Estimated by a model fitted to DFT

Crystal; Space group; Case; Theory; Result
zinc blende GaP; -; vacancy-B pair (V_{P}–B_{Ga}); estimated HSE06 hybrid DFT; complex binding energy ((B_{Ga}–V_{P})¹⁺ formed from B_{Ga}⁰ + V_{P}¹⁺, positive if bound) 0.38 eV
ordered Hf0.5Zr0.5O2; Pc, No. 7; B-Al pair (B_{Hf}–Al_{Hf}), compositionally ordered alloy; ML-estimated HSE06 hybrid DFT; complex binding energy ((Al_{Hf}–B_{Hf})⁰ formed from Al_{Hf}⁰ + B_{Hf}⁰, positive if bound) 1.27 eV
baddeleyite-type HfO2; -; Mn-Fe pair (Mn_{Hf}–Fe_{Hf}); ML-predicted HSE06 hybrid DFT; complex binding energy ((Fe_{Hf}–Mn_{Hf})⁰ formed from Fe_{Hf}⁰ + Mn_{Hf}⁰, positive if bound) 0.38 eV
c-BAs; -; Sc-Mg pair (Sc_{B}–Mg_{B}); ML-predicted HSE06 hybrid DFT; complex binding energy ((Mg_{B}–Sc_{B})¹⁻ formed from Mg_{B}¹⁻ + Sc_{B}⁰, positive if bound) -0.01 eV
α-Al2O3; -; Sc-C pair (Sc_{Al}–C_{O}); ML-estimated HSE06 hybrid DFT; complex binding energy (n-type limit, EF = Ec, positive if bound) 0.33 eV
diamond cubic Si; Fd-3m, No. 227; Ag-vacancy complex (V_{Si}–Ag_{Si}); ML-estimated HSE06 hybrid DFT; complex binding energy ((Ag_{Si}–V_{Si})⁰ formed from Ag_{Si}⁰ + V_{Si}⁰, positive if bound) 3.02 eV
wurtzite BeO; P6_3mc, No. 186; Y-Si pair (Y_{Be}–Si_{O}); ML-HSE06 hybrid DFT; complex binding energy (EF = Ev + Eg/2, positive if bound) 2.17 eV
HfSiO4; I4_1/amd, No. 141; Te-Mg pair (Te_{O}–Mg_{Hf}); surrogate HSE06 hybrid DFT; complex binding energy (neutral defects, positive if bound) 4.55 eV
h-BN; P63/mmc; Be on B's site next to W on B's site; ML-estimated HSE06 hybrid DFT; complex binding energy ((Be_{B}–W_{B})¹⁻ formed from Be_{B}¹⁻ + W_{B}⁰, positive if bound) 0.43 eV
cubic Y2O3; Ia-3, No. 206; Ti-Sc pair (Ti_{Y}–Sc_{Y}); ML-estimated HSE06 hybrid DFT; complex binding energy (EF = Ev + Eg/2, positive if bound) 0.18 eV
rutile (TiO2); -; Se-In pair (Se_{O}–In_{Ti}); ML-predicted HSE06 hybrid DFT; complex binding energy (neutral defects, positive if bound) 0.74 eV
antiferrodistortive SrTiO3; -; Sc-Ge pair (Sc_{Ti}–Ge_{Sr}); ML-predicted HSE06 hybrid DFT; complex binding energy (neutral defects, positive if bound) 1.84 eV
diamond-cubic Ge; -; Co-Te pair (Co_{i}–Te_{Ge}); surrogate HSE06 hybrid DFT; complex binding energy ((Te_{Ge}–Co_{i})¹⁺ formed from Te_{Ge}²⁺ + Co_{i}¹⁺ + 2 e⁻, positive if bound) -0.12 eV
zinc blende InP; -; B-Ag pair (B_{In}–Ag_{In}); estimated HSE06 hybrid DFT; complex binding energy ((Ag_{In}–B_{In})¹⁻ formed from Ag_{In}¹⁻ + B_{In}⁰, positive if bound) 0.15 eV
beta-Si3N4; -; O-Ag pair (O_{N}–Ag_{Si}); ML-predicted HSE06 hybrid DFT; complex binding energy (neutral defects, positive if bound) 5.1 eV
zinc blende GaAs; F-43m, No. 216; Fe-S pair (Fe_{i}–S_{As}); ML-estimated HSE06 hybrid DFT; complex binding energy ((S_{As}–Fe_{i})²⁺ formed from S_{As}¹⁺ + Fe_{i}¹⁺, positive if bound) -0.38 eV
bixbyite In2O3; Ia-3, No. 206; F-Ca pair (F_{i}–Ca_{In}); ML-HSE06 hybrid DFT; complex binding energy ((Ca_{In}–F_{i})²⁻ formed from Ca_{In}¹⁻ + F_{i}¹⁻, positive if bound) -0.02 eV
InGaZnO4; P2/m, No. 10; La-Be pair (La_{Ga}–Be_{In}), compositionally ordered alloy; surrogate HSE06 hybrid DFT; complex binding energy ((Be_{In}–La_{Ga})¹⁻ formed from Be_{In}¹⁻ + La_{Ga}⁰, positive if bound) 0.55 eV
zinc blende GaSb; F-43m, No. 216; F-C pair (F_{i}–C_{Sb}); ML-predicted HSE06 hybrid DFT; complex binding energy ((C_{Sb}–F_{i})⁰ formed from C_{Sb}¹⁻ + F_{i}¹⁺, positive if bound) 0.65 eV
4H-SiC; -; Li-O pair (Li_{i}–O_{Si}); ML-predicted HSE06 hybrid DFT; complex binding energy ((O_{Si}–Li_{i})¹⁺ formed from O_{Si}⁰ + Li_{i}¹⁺, positive if bound) 1.46 eV
C; Fd-3m, No. 227; F-B pair (F_{C}–B_{C}); ML-predicted HSE06 hybrid DFT; complex binding energy (neutral defects, positive if bound) 5.65 eV
α-quartz SiO2; P3_221, No. 154; O-Fe pair (O_{i}–Fe_{Si}); ML-predicted HSE06 hybrid DFT; complex binding energy ((Fe_{Si}–O_{i})⁰ formed from Fe_{Si}⁰ + O_{i}⁰, positive if bound) 1.6 eV
beta-Ga2O3; -; Sn-O pair (Sn_{Ga}–O_{Ga}); estimated HSE06 hybrid DFT; complex binding energy ((O_{Ga}–Sn_{Ga})³⁺ formed from O_{Ga}²⁺ + Sn_{Ga}¹⁺, positive if bound) -0.41 eV
wurtzite GaN; -; Ga-Cr pair (Ga_{i}–Cr_{i}); estimated HSE06 hybrid DFT; complex binding energy ((Cr_{i}–Ga_{i})³⁺ formed from Cr_{i}¹⁺ + Ga_{i}²⁺, positive if bound) 0.44 eV
cubic ZnTe; -; N-F pair (N_{i}–F_{i}); ML-predicted HSE06 hybrid DFT; complex binding energy (neutral defects, positive if bound) 0.89 eV
zinc blende Si0.5Ge0.5; -; Pd-Ga pair (Pd_{Si}–Ga_{Si}), compositionally ordered alloy; ML-estimated HSE06 hybrid DFT; complex binding energy (EF = Ev + Eg/2, positive if bound) 0 eV
rhombohedral LaAlO3; R-3c, No. 167; Y-Li pair (Y_{Al}–Li_{Al}); ML-estimated HSE06 hybrid DFT; complex binding energy (EF = Ev + Eg/2, positive if bound) 0.13 eV
CuAu-I ordered In0.5Ga0.5As; P-4m2, No. 115; K-S pair (K_{i}–S_{As}), compositionally ordered alloy; surrogate HSE06 hybrid DFT; complex binding energy (neutral defects, positive if bound) -0.23 eV
monoclinic ZrO2; P21/c; W on Zr's site next to interstitial H; surrogate HSE06 hybrid DFT; complex binding energy (EF = Ev + Eg/2, positive if bound) -0.12 eV
α-SnO; P4/nmm; S on O's site next to Si on O's site; ML-HSE06 hybrid DFT; complex binding energy ((S_{O}–Si_{O})⁴⁺ formed from S_{O}⁰ + Si_{O}⁴⁺, positive if bound) 0.57 eV
wurtzite ZnO; P63mc; Sc on Zn's site next to a vacancy of Zn; ML-estimated HSE06 hybrid DFT; complex binding energy (n-type limit, EF = Ec, positive if bound) 1.15 eV
CaF2; Fm-3m, No. 225; Te-Sb pair (Te_{F}–Sb_{Ca}); ML-estimated HSE06 hybrid DFT; complex binding energy ((Sb_{Ca}–Te_{F})³⁺ formed from Sb_{Ca}¹⁺ + Te_{F}²⁺, positive if bound) 0.16 eV